According to ML-DFT (r2SCAN), amorphous As89Y11 oxide (remark: a learned potential made the glass) has an energy of formation of -1.98 eV per atom.
At the ML-r2SCAN+rVV10 with HSE06 band edges level, Ir(001) on a BaF₂(111) substrate shows an n-type Schottky barrier height of 4.16 eV.
According to ML-r2SCAN, quasi-harmonic to first order, Ti₃CuBiCa₃O₁₂ in P1 has a r2SCAN-calculated average linear thermal expansivity at T = 300 K of 9.7 ×10⁻⁶ K⁻¹.
At the ML-r2SCAN+D3 level, amorphous Ge21Si7Ga3S61Se8 (remark: a learned potential made the glass) shows an energy of formation of -0.33 eV per atom.
According to ML-DFT (r2SCAN), In₂₁BMoW₂₈ in Pmm2 has an estimated bandgap energy of 0.00 eV.
According to ML-r2SCAN+rVV10, GeN₁₂O₁₃ in P31m (remark: without LO-TO splitting) has a highest-frequency Γ mode without LO–TO splitting of 1972 1/cm.
At the ML-DFT (r2SCAN) level, Mg₇Ga₅Si₇Ag₁₅S₃₆ in Cm shows a high-frequency dielectric constant ε_∞ of 5.37.
According to ML-r2SCAN+rVV10, Bi₂MgCa₂(010) surface in Cmc2₁ has a valence band maximum below the vacuum level of 3.50 eV.
At the ML-r2SCAN+rVV10 level, the (110) surface of Rb2TeBr6 in Fm-3m (from the bulk band edges) shows a valence band maximum below the vacuum level of 6.47 eV.
According to ML-DFT (r2SCAN), La6ZnGa3 in P21/m has a compression modulus of 42.2 GPa.
According to ML-DFT (r2SCAN), CaZrP₂O₈ in Pnma has an isotropic average of the lattice thermal conductivity tensor at 300 K without isotopic disorder (phonon Boltzmann equation, r2SCAN meta-GGA) of 2.40 W/(m·K).
At the ML-r2SCAN+U level, W₂UAgO₈ in I4̄ shows an estimated bandgap energy of 1.02 eV.
According to ML-DFT (r2SCAN), Bi₆AlScZr₁₉O₅₀ in C2/m has an estimated bandgap energy of 3.05 eV.
According to ML-r2SCAN with HSE06 band edges, an YAg/Ge(110) stack (remark: this method failed a lab check) has an n-type Schottky barrier height of 0.51 eV.
According to ML-DFT (r2SCAN), an isolated Ga solute atom in yttrium in I4/mmm has a solution energy E_sol (elemental solute reference) of -0.97 eV.
According to ML-r2SCAN with HSE06 band edges, a RuB₂/InAs(001) stack (remark: this method failed a lab check) has an n-type Schottky barrier height of -0.45 eV.
According to ML-DFT (r2SCAN), Ag₈As(111) surface in I4/mmm has a vacuum work function of 4.46 eV.
According to ML-r2SCAN+rVV10, the (110) surface of CaMgTe2 in P4/mmm has a valence band maximum below the vacuum level of 4.80 eV.
According to an ML model of a learned potential, amorphous As5Se10S85 has a density (d) of 2.30 g cm⁻³.
At the ML-DFT (r2SCAN) level, ordered NaIn₀.₅Ga₀.₅Hg₂F₈ in Cm shows a formation enthalpy of -2.26 eV per atom.
According to ML-r2SCAN and r2SCAN+rVV10, ScLi₂RbBr₆ in R3̄ has a high-frequency dielectric constant ε_∞ of 3.03.
At the ML-hybrid DFT (HSE06) level, the (110) surface of CaSr2O3 in Pmmn (from the bulk band edges) shows a valence band maximum below the vacuum level of 4.51 eV.
At the ML-DFT (r2SCAN) level, In₉Te₂Se₄S₆(101̄2) surface in P3m1 shows a vacuum work function of 4.79 eV.
According to an ML model of a dielectric-dependent hybrid with spin–orbit coupling, β-Ga₂Te₃/β-(Al₀.₆₂₅Ga₀.₃₇₅)₂O₃, (001) orientation, at the in-plane lattice constant of β-AlGaO₃ (remark: this method failed a lab check) has a valence band offset E_v(β-Ga₂Te₃) − E_v(β-Al₁.₂₅Ga₀.₇₅O₃) of 0.81 eV.